Estimates for ideal, clean interfaces

TiB (001)/Ti9Se2 (010) junction by ML-r2SCAN+rVV10 => work of separation 3.5 J/m2
FeRh (110)/RuAl (111) junction by ML-r2SCAN+rVV10 => work of separation 4.4 J/m2
R32 Ni3S2(10-11) on Fd-3m PrPt2(110) by ML-r2SCAN+rVV10 => work of separation 2.1 J/m2
ScSb (100)/RuP2 (101) junction by ML-r2SCAN+rVV10 (remark: this method failed a lab check: work of separation) => work of separation 1.9 J/m2
I-4 ZnIn2Te4(100) on F-43m SiC(100) by ML-r2SCAN+rVV10 => work of separation 2.5 J/m2
Cmcm CaAg(010) on I4/mcm RbN3(100) by ML-r2SCAN+rVV10 (remark: this method failed a lab check: work of separation) => work of separation 0.7 J/m2
Rh2P (111)/MgAg (111) junction by ML-r2SCAN+rVV10 => work of separation 2.5 J/m2
ScB12 (100)/Cr3C (011) junction by ML-r2SCAN+rVV10 => work of separation 5.3 J/m2
Gd2Sn2O7 (110)/SrF2 (110) junction by ML-r2SCAN+rVV10 => work of separation 0.8 J/m2
AuSn (0001)/Mg (10-11) junction by ML-r2SCAN+rVV10 => work of separation 2.4 J/m2
P6/mmm CoSn(10-10) on Fm-3m TiN(100) by ML-r2SCAN+rVV10 => work of separation 1.8 J/m2
MgIn2S4 (100)/MoO3 (100) junction by ML-r2SCAN+rVV10 => work of separation 0.2 J/m2